Estimated by a model fitted to DFT

With ML-estimated HSE, we obtain for Cr in an interstitial position next to a Ga atom occupying a Zr lattice site in baddeleyite (ZrO2) a pairing energy for (Ga_Zr–Cr_i)^2- from Ga_Zr^- + Cr_i^- (energy released on pairing) of 0.63 eV.